Surrogate-model predictions

| Crystal | Space group | Case | Functional | Result |
|---|---|---|---|---|
| β-Ga2O3 | - | Li on Ga's site next to interstitial Ni | estimated HSE06 | defect-pair binding energy for Li_Ga(0) + Ni_i(+2) → Li_Ga–Ni_i(+2) 1.48 eV |
| silicon | - | Bi substituting for Si with Al on the Si sublattice as its nearest neighbour | surrogate HSE06 | binding energy at E_F = the valence band's top 0.67 eV |
| ferroelectric orthorhombic HfO2 | - | Lu_Hf substitution paired with Sr at a Hf site | surrogate HSE06 | complex binding energy, Lu_Hf(-1) + Sr_Hf(-2) → Lu_Hf–Sr_Hf(-3) -0.3 eV |
| HfZrO4 | Pc | complex of Al on the Hf site and a Cu atom at an interstitial site, an ordered alloy | ML-HSE06 | pair binding energy at total charge 0 0.9 eV |
| sapphire (Al2O3) | - | Nb at a site normally held by Al adjacent to Nb on the Al sublattice | estimated HSE06 | binding energy of the complex formed via Nb_Al(+1) + Nb_Al(+1) → Nb_Al–Nb_Al(+2) 0.2 eV |